Crystal  Space group  Case  Theory  Specific surface energy [J/m2]
Ti3GeC2  #194  (10-10) facet  ML-r2SCAN+rVV10  2.22
BaSrCaWO6  #15  (100) facet  ML-r2SCAN  1.08
Ru2ZrAl  P4/mmm  (101) surface  ML-r2SCAN  2.56
Mg3Cu4W  #166  (0001) facet  ML-r2SCAN  1.21
Ag2MgSnS4  #9  (010) facet  ML-r2SCAN  0.47
HfIrPd  #74  (013) facet  ML-r2SCAN  2.04
SmCrGe3  #194  (10-12) facet  ML-r2SCAN  0.97
IrAl2  Fm-3m  (100) surface  ML-r2SCAN  1.70